amorphous 61.1SnO2-19.8In2O3-19.2SiO2 (mol%) by ML-r2SCAN+rVV10 (remark: a learned potential made the glass) => ρ 6.03 g/cc
Ti6Ge2Si (space group #189), (10-10) surface plane by ML-r2SCAN meta-GGA => E_vac − EF 4.07 eV